Approximate values from a learned model for known or invented materials (not calculations).

Q: What does ML-r2SCAN+rVV10 give for the interface between CuAu(101) and rock salt-type ZrC(110) (remark: this method failed a lab check)?
A: The separation work is 3.08 J/m2.

Q: What does ML-r2SCAN+rVV10 with HSE06 band edges give for cubic TbNiSb(110)/orthorhombic Sc$_{2}$Se$_{3}$(001) (remark: 4f levels left out)?
A: The E$_{v}$(TbNiSb) - E$_{v}$(Sc$_{2}$Se$_{3}$) is 0.89 eV.

Q: What does ML-r2SCAN and r2SCAN+rVV10 give for monoclinic ordered Sb$_{2}$Te$_{1.5}$S$_{1.5}$ (No. 8)?
A: The high-frequency relative permittivity is 22.1.

Task: estimate the ML-r2SCAN+rVV10 result for BaSb2Te4 (P63mc).
Answer: estimated bandgap energy 0.62 eV

Task: estimate the ML-DFT-r2SCAN result for RuSb/GaN(10$\bar{1}$0).
Answer: interface energy 1.72 J/m2

Task: estimate the ML-DFT-r2SCAN result for orthorhombic FeTe$_{2}$ (iron ditelluride) (No. 58) (at T = 300 K).
Answer: lattice contribution to thermal conductivity in the isotopically pure limit 22.3 W/mK

Task: estimate the ML-r2SCAN+D3 result for glassy Ge–As–Te–S (12 at.% Ge, 11 at.% As, 9 at.% Te and 68 at.% S) (remark: a learned potential made the glass).
Answer: ΔE$_{f}$ -0.07 eV atom⁻¹

Task: estimate the ML-r2SCAN+rVV10 with HSE06 band edges result for cubic CuI(110) with an orthorhombic LaRh(001) overlayer (remark: this method failed a lab check).
Answer: φ$_{Bn}$ 1.29 eV

Q: What does ML-r2SCAN+rVV10 give for trigonal barium silver sulfide Ba$_{6}$AgS$_{5}$ (No. 164)?
A: The estimated bandgap energy is 0.00 eV.

Task: estimate the ML-DD-r2SCANH with spin-orbit coupling result for In4Bi6SbS16 (C2/m).
Answer: estimated bandgap energy 0.61 eV

Q: What does ML-r2SCAN+rVV10 give for monoclinic cesium calcium bromide Cs$_{2}$Ca$_{3}$Br$_{8}$ (No. 12)?
A: The average electron effective mass is 0.44 m₀.

Q: What does ML-r2SCAN+U give for orthorhombic nickel tin lead fluoride Ni$_{3}$Sn$_{2}$PbF$_{12}$ (No. 71)?
A: The average electron effective mass is 1.73 m₀.

Q: What does ML-DFT-r2SCAN give for hexagonal yttrium cadmium carbide Y$_{3}$CdC$_{2}$ (No. 194)?
A: The estimated bandgap energy is 0.00 eV.

Task: estimate the ML-r2SCAN with HSE06 band edges result for a Nb$_{Ru}$ center in monoclinic GeRuO$_{4}$ (No. 12) (remark: further charges may be stable).
Answer: (-/0) level relative to the valence band maximum 2.16 eV

Q: What does ML-DFT-r2SCAN give for orthorhombic Ca$_{4}$PdZn$_{3}$ intermetallic (No. 25)?
A: The estimated bandgap energy is 0.00 eV.

Task: estimate the ML-r2SCAN, quasi-harmonic to first order result for orthorhombic ordered Ge$_{0.9}$Si$_{0.1}$ (No. 63).
Answer: direction-averaged linear expansion coefficient α$_{L}$(300 K) computed with the r2SCAN functional 6.0 ×10⁻⁶ K⁻¹